formula  symmetry  system  theory  remark  result
1L-HfS2 contacted by Ir(111)  -  -  ML-r2SCAN+rVV10 with HSE06 band edges  this method failed a lab check  electron barrier 0.58 eV
Hf9ZrPb3C6  R3  -  ML-r²SCAN  -  plasma frequency 3.64 eV
BiInTe2  R-3m  -  ML-r²SCAN  -  shear modulus 20.7 GPa
Ac2RuN3  Immm  (103) surface  ML-r²SCAN  -  work function 3.19 eV
Ba3Pb4Al2  P-3m1  (0001) surface  ML-r²SCAN  -  work function 2.12 eV
F7KTl2  Cmmm  -  ML-r²SCAN  -  electronic permittivity by r2SCAN 2.61
Mo in Al at 650 K  -  -  ML-r²SCAN  -  free energy of segregation to grain boundaries -0.34 eV
Immm Ti3B4(001) on F-43m ZnTe(110), fit 3  -  -  ML-r2SCAN+rVV10 with HSE06 band edges  this method failed a lab check  electron barrier 0.88 eV
GaInP2  P-4m2  (103) face, from the bulk band edges  ML-HSE06  -  ionization energy 5.54 eV
O16Sr2TiV4Zr  P-1  Ti–V exchange defect, charge: 0  ML-r²SCAN  -  energy to exchange two nearby atoms 1.27 eV
melt-quenched amorphous Sb–S (49 at.% Sb and 51 at.% S)  -  -  ML-r2SCAN+D3  a learned potential made the glass  formation energy -0.17 eV/atom
PdGaAl  R-3m  -  ML-r²SCAN  -  plasma frequency 7.77 eV
Ca2OSb2Sr2  I4/mmm  T/K = 300  ML-r2SCAN+rVV10  -  isotopically pure lattice thermal conductivity 4.2 W/(m K)
Fr8LiTe  P3m1  -  ML-PBEsol  -  phonon-limited resistivity at 300 K 33.6 μΩ cm
amorphous SiO2 covered by Ta3Co  -  -  ML-r²SCAN  a learned potential made the glass  unrelaxed work of separation 2.27 J/m²
B70LaMg34  P6/m  (10-10) face  ML-r²SCAN  -  surface energy 1.72 J/m²